Surrogate-model predictions

Calculations on AgMg(110) on TiAl-ended Ti3AlN(001) (antiperovskite structure) with estimated r²SCAN+rVV10 (remark: this method has passed no lab check, and failed one on pairs that react) yield a reversible work per unit area to separate the interface into two free surfaces of 2.11 J m-2.
With estimated r²SCAN+rVV10, we obtain for orthorhombic TiGe2 (010) on a trigonal GaPO4 (0001) substrate (remark: this method failed a lab check: work of separation) a work per unit area to separate the interface into two free surfaces of 1.78 J m-2.
Calculations on P63/mmc Er(0001) on Pmc21 AlGaN2(010) [wurtzite (10-10)] with estimated r²SCAN+rVV10 (remark: this method failed a lab check: work of separation) yield a work per unit area to separate the interface into two free surfaces of 3.33 J m-2.
With estimated r²SCAN+rVV10, we obtain for the N-terminated δ-MoN-structured MoN (11−20)–In (101) interface (remark: this method has passed no lab check, and failed one on pairs that react) a reversible work per unit area to separate the interface into two free surfaces of 0.9 J m-2.